Surrogate-model predictions

With estimated HSE06, we obtain for the nearest-neighbour configuration of N substituting for B and the Li-on-B substitution in bulk hexagonal BN a binding energy (positive if they attract) (between neutral defects) of 3.37 eV. With ML-predicted r2SCAN, we obtain for Pd_int^+2 in SiO2 [P3221] (α-quartz) an energy barrier for diffusion (excluding formation) of 0.58 eV. With ML-estimated HSE06, we obtain for the interstitial Sb atom [-1] in MoS2 (bulk 2H) a kinetic barrier to long-range diffusion of 0.86 eV. With estimated HSE06, we obtain for the Ag_Hf-Sr_Hf complex in monoclinic HfO2 [P21/c] a binding energy (positive if they attract) (Ag_Hf(-3) + Sr_Hf(-2) → Ag_Hf–Sr_Hf(-5)) of -0.94 eV. Calculations on the Cl_P-S_P pair in zinc-blende GaP with estimated HSE06 yield a binding energy (positive if they attract) (Cl_P(+2) + S_P(+1) → Cl_P–S_P(+3)) of -0.6 eV. With estimated HSE06, we obtain for the Mn_i defect paired with the Al monovacancy at nearest-neighbour distance in wurtzite AlN [P63mc] a neutral binding energy of 6.4 eV. With surrogate HSE06, we obtain for lithium at a gallium site paired with a sodium atom at an interstitial site in wurtzite GaN [P63mc] a neutral-state association energy of 3.73 eV. Calculations on the Cr_i defect immediately neighbouring the In_Al substitutional defect in theta-Al2O3 with ML-estimated HSE06 yield an association energy for In_Al(0) + Cr_i(+3) → In_Al–Cr_i(+3) of 0.02 eV. With estimated HSE06, we obtain for S substituting for C in the first coordination shell of an interstitial K atom in 4H-SiC [P63mc] a reaction energy gain for S_C(0) + K_i(+1) → S_C–K_i(+1) of 0.4 eV. With ML-predicted HSE06, we obtain for the first-neighbour pair formed by Ta substituting for Zr and the As_Zr substitutional defect in HfZrO4 [Pc] (an ordered alloy) (remark: shallow levels aren't counted) a position of the 0/-2 level above the VBM of 4.59 eV. With ML-estimated HSE06, we obtain for a complex of F at an O site and a Be interstitial in hexagonal La2O3 (remark: shallow levels aren't counted) a +3/+1 level relative to the VBM of 3.77 eV. Calculations on La_int(+3) in fluorite CaF2 with ML-predicted r2SCAN yield a rate-limiting migration barrier of 2.24 eV.